Estimates for ideal, clean interfaces

{"compound": "P-3m1 PtSe2(0001) on R-3c Zr3O(0001)", "method": "estimated r²SCAN+rVV10", "W_sep [J/m²]": 2.35}
{"compound": "tetragonal Mo₅Si₃(110) on orthorhombic W₂C(010)", "method": "estimated r²SCAN+rVV10", "W_sep [J/m²]": 4.67}
{"compound": "hexagonal TaB₂(101̄1) on cubic ScNiBi(110)", "method": "estimated r²SCAN+rVV10", "remark": "this method failed a lab check: work of separation", "W_sep [J/m²]": 2.28}
{"compound": "P42/nmc HfO2(101) on R-3 MgPdF6(0001)", "method": "estimated r²SCAN+rVV10", "W_sep [J/m²]": 0.76}
{"compound": "TaN(101̄0) [P6̄2m] on rhombohedral Ni₃C(011̄2)", "method": "estimated r²SCAN+rVV10", "W_sep [J/m²]": 4.08}
{"compound": "orthorhombic NiSi(001) on tetragonal Ir₃Si(001)", "method": "estimated r²SCAN+rVV10", "W_sep [J/m²]": 4.44}
{"compound": "cubic HoHg(111) on hexagonal Dy(101̄0)", "method": "estimated r²SCAN+rVV10", "W_sep [J/m²]": 2.31}
{"compound": "film of Pt(111) on C54-type TiSi₂(111)", "method": "estimated r²SCAN+rVV10", "remark": "this method has passed no lab check, and failed one on pairs that react", "W_sep [J/m²]": 4.09}